ML-r²SCAN+rVV10 predicts that La4SbAs3Se18 [Cmmm] has an average speed of sound of 1.79 km s⁻¹. ML-r²SCAN+rVV10 predicts that N10H10S8 [P-1] has a splitting between the lowest and second-lowest conduction bands of 0.13 eV. ML-r²SCAN shifted to the HSE06 gap predicts that CaKHF2 [Cmc21] has a direct-transition absorption onset at α = 10 × 10⁴ cm⁻¹ of 6.68 eV. ML-r²SCAN shifted to the HSE06 gap + spin-orbit coupling gives LaY3S6 [Cmc21] an estimated excess of the optical onset over the energy gap of 0.419 eV.